All values below are estimates from a machine-learned model of what the named method would give, not calculations or measurements. Some random noise has been added.

For the best-site segregation energy (interface minus semiconductor interior) for an extra vanadium atom between lattice sites at the interface that Si(001) forms with TiIr3 (remark: an idealized interface), the ML-estimated r2SCAN value is about -2.3 eV.
We consider the nearest-neighbour configuration of one B atom in an interstitial position and Ni on a host lattice site in Ge, for which the ML-estimated HSE06 binding energy (separated minus paired, all defects neutral) is 3.1 eV.
For the binding energy (neutral pair relative to its separate neutral parts, positive if bound) for an interstitial Mn atom in the first coordination shell of Y on the Ga sublattice in zinc-blende GaSb, the ML-estimated HSE06 value is 0.7 eV.
ML-estimated HSE06 puts the pair binding energy (energy of the isolated neutral defects minus that of the neutral pair) for HfO2 (Pca21) with a single Ru interstitial sitting right next to Ru at an interstitial site at 0.1 eV.
Estimated pair binding energy (neutral charge states, negative if unbound) for O on the As sublattice as a nearest neighbour of an interstitial Cr atom in BAs (F-43m) (ML-estimated HSE06): about 2.2 eV.
Using ML-estimated HSE06, we find that the defect-pair binding energy (all species neutral, positive for attraction) for one Li atom in place of a host Sc atom paired with a single Sr atom replacing Sc at nearest-neighbour distance in Sc2O3 is about -0.7 eV.
In ML-estimated r2SCAN, the dopant segregation energy (positive if the dopant prefers the semiconductor interior to every interface site) associated with an interstitial vanadium atom at the buried interface of Er5Si3-covered Si(001) (remark: an idealized interface) is -1.87 eV.
ML-estimated r2SCAN predicts the segregation energy (negative when the best interface site is more stable than a site inside the semiconductor) for an extra Cr atom between lattice sites at the Si(110) face beneath a layer of Ca5Ge3 (relaxed from COD 1525750) (remark: an idealized interface) to be -1.1 eV.
For the relaxed separation work of Sb(0001)/Nb-ended NbB2(0001) (aluminium diboride structure) with 2.8 Cl atoms per square nanometre between film and substrate (remark: not checked against measurements), ML-estimated r2SCAN yields about 0.9 J/m².
ML-estimated r2SCAN+rVV10 work of separation (relaxed separated slabs minus the joined interface, per unit area, with the impurity on its preferred side) for K(110) deposited over B at 2.00 monolayer coverage on Ta-ended tungsten carbide-type TaN(0001) (remark: this method has passed no lab check, and failed one on pairs that react): about 1.29 J/m2.
Note on rock salt-type KCl(110) coated with Pt(001), with 2.9 atoms/nm² of P at the boundary (remark: this method failed a lab check: a work of adhesion's change between two substrates): relaxed interfacial work of separation with ML-estimated r2SCAN+rVV10 is 0.6 J/m².
